A fitted model's guesses for materials that may not exist (not first-principles results)

[ML-r2SCAN meta-GGA] V4N (space group P3121): sound velocity vT (shear mode) = 3.74 km/s
[ML-r2SCAN meta-GGA] Ir16Si15As (space group Cm): sound velocity vT (shear mode) = 2.70 km/s
[ML-r2SCAN meta-GGA] Na5Se2F2 (space group C2/m): sound velocity vT (shear mode) = 2.26 km/s
[ML-r2SCAN meta-GGA] Ta4CoAs (space group I422): sound velocity vT (shear mode) = 2.93 km/s
[ML-r2SCAN+rVV10] C10H9KF3N3O3S (space group P-1): sound velocity vT (shear mode) = 1.84 km/s
[ML-r2SCAN meta-GGA] Ca2InNbO6 (space group C2/m): sound velocity vT (shear mode) = 3.86 km/s
[ML-r2SCAN meta-GGA] CaH2Sb4O12 (space group P21/c): sound velocity vT (shear mode) = 3.24 km/s
[ML-r2SCAN meta-GGA] ScCuSi (space group I4/mmm): sound velocity vT (shear mode) = 3.90 km/s
[ML-r2SCAN meta-GGA] Pr2RuIr3Ga4 (space group P-4m2): sound velocity vT (shear mode) = 1.78 km/s
[ML-r2SCAN+rVV10] C5H6BiN3O2 (space group Fdd2): sound velocity vT (shear mode) = 1.73 km/s
[ML-r2SCAN meta-GGA] LaZr2Mg9 (space group Pm-3m): sound velocity vT (shear mode) = 3.09 km/s
[ML-r2SCAN meta-GGA] Li9PrTl3CdSn2 (space group R-3m): sound velocity vT (shear mode) = 1.91 km/s
[ML-r2SCAN meta-GGA] CaNaRhF6 (space group P42nm): sound velocity vT (shear mode) = 2.38 km/s
[ML-r2SCAN meta-GGA] Y3PdIn3Ge2 (space group P-62m): sound velocity vT (shear mode) = 2.35 km/s
[ML-r2SCAN meta-GGA] Ba6CaMg7Sn8 (space group P-4m2): sound velocity vT (shear mode) = 2.30 km/s
[ML-r2SCAN meta-GGA] CuAg2MgF6 (space group P21/c): sound velocity vT (shear mode) = 2.20 km/s